At the ML-r2SCAN+U and HSE06 level, Zn2Mn3O8 (P63mc) shows a size of hydrostatic d of 0.7 pC/N.
At the ML-r2SCAN level, ordered AgMg0.5Zn1.5GaS4 (P1) shows a size of hydrostatic d of 0.3 pC/N.
According to ML-r2SCAN, Cu2 S1 Si1 Te2 (Cmc21) has a size of hydrostatic d of 2.6 pC/N.
At the ML-r2SCAN level, Ag1 Hg1 O4 P1 (Pc) shows a size of hydrostatic d of 2.7 pC/N.
According to ML-r2SCAN, Ba1 Pd2 Sb1 Sc1 Te1 (F-43m) has a size of hydrostatic d of 0.0 pC/N.
At the ML-r2SCAN+U and HSE06 level, I2 O9 Po1 Sr3 (C2) shows a size of hydrostatic d of 11.5 pC/N.
According to ML-r2SCAN, Ce1 Mn1 Rb1 S3 (P1) has a size of hydrostatic d of 4.7 pC/N.
At the ML-r2SCAN level, In1 Ni1 Zr1 (F-43m) shows a size of hydrostatic d of 0.1 pC/N.